monolayer BiOI on VN(100) was studied in ML-r²SCAN+rVV10, where its unrelaxed work of separation W_sep equals 0.39 J m⁻². Within an ML model of the study of adsorption in HSE06+D4 (starting from r²SCAN+rVV10's structures), PdBe3 (1 1 0) [Fm-3m] is found to have a HSE06-D4 Ead of H of -0.70 eV. Within ML-HSE, Ag2GeTeSe2 [Cmc21] is found to have an estimated bandgap energy of 0.93 eV. Within ML-r²SCAN, 53.8SiO2–36.3MgO–9.9Ta2O5 glass (mol%) (remark: a learned potential made the glass) is found to have an estimated electronic gap counting tail states of 4.03 eV. La diffusing interstitially in La2FeSi [R3m] (path: the easiest) was studied in ML-r²SCAN on a learned potential's paths, where its migration energy ΔEm equals 0.52 eV. Ag2Al2Te3Se [C2] was studied in ML-DD-RSH-CAM with spin-orbit coupling, where its estimated bandgap energy equals 2.30 eV. The H interstitial in Sr2CoAsO6 [Fm-3m] was studied in ML-HSE (remark: further charges may be stable), where its (+1/0) charge transition level above the VBM equals 2.02 eV. Within ML-r²SCAN, Hf15MoC16 [R-3m] is found to have a formation enthalpy of -1.01 eV atom⁻¹. Within ML-r²SCAN+rVV10, SrGeSe2 [P21/c] is found to have a formation enthalpy of -1.27 eV atom⁻¹. ZrO2 (111) [Fm-3m] on top of BaSnO3 (100) [Pm-3m] was studied in ML-r²SCAN+rVV10 with HSE06 band edges, where its valence-band edge of ZrO2 above that of BaSnO3 equals -0.18 eV. Within an ML model of a learned potential, Te37As18Ta6Se34S5 glass is found to have a mass density ρm of 4.92 g/cm^3. ZnAg2GeTeS3 [C2/c] was studied in ML-HSE06+D3, where its estimated bandgap energy equals 1.41 eV. Within an ML model of the study of adsorption in HSE06 (starting from r²SCAN's structures), AuGe (10-10) [P63/mmc] is found to have an adsorption energy E_ads of H at the HSE06 level of 0.12 eV. amorphous Al47Ni32W21 oxide was studied in ML-r²SCAN+rVV10 (remark: a learned potential made the glass), where its material density equals 4.89 g/cm^3. Within ML-r²SCAN, the (111) surface of PtZn2Be9 [P-4m2] is found to have a surface energy of 1.95 J m⁻². Tl2BaTe2 (11-23) [R-3m] (from the bulk band edges) was studied in ML-HSE, where its IP equals 4.00 eV. Within ML-r²SCAN, Ni5Pt2 (1 1 -3) [C2/m] is found to have a work function φ of 4.99 eV. Within ML-r²SCAN+U, C3Bi6O11 [P-3m1] is found to have a me* of 0.55 m₀. Within ML-DD-r²SCANH with spin-orbit coupling, ZnInAlS4 [P21/m] is found to have an estimated bandgap energy of 3.54 eV. Within ML-r²SCAN, Li5PaO5 [C2/m] (remark: without LO-TO splitting) is found to have a maximum zone-center phonon frequency (no LO-TO splitting) of 703 1/cm. Pnma SrH2(001) on P42/mnm SnO2(110) was studied in ML-r²SCAN+rVV10 with HSE06 band edges, where its valence-band edge of SrH2 above that of SnO2 equals 1.36 eV. Within ML-r²SCAN, ZnAg7W4 [P-4m2] (remark: without LO-TO splitting) is found to have a maximum zone-center phonon frequency (no LO-TO splitting) of 247 1/cm. Ca5Si3 [P63/mcm] was studied in ML-r²SCAN (remark: without LO-TO splitting), where its maximum zone-center phonon frequency (no LO-TO splitting) equals 318 1/cm. Within ML-r²SCAN, a neutral S vacancy in Ba2Cu2ZnO2S2 [I4/mmm] (S-rich) is found to have a formation energy E_f of 3.16 eV.